Values estimated by a neural network for real and hypothetical materials (not calculations).

When cubic Li$_{2}$Te(110) on top of cubic Ge(100), fit 2 is calculated with ML-r2SCAN+rVV10 (remark: this method failed a lab check), the ideal work of separation (W$_{sep}$) is 0.76 J m-2.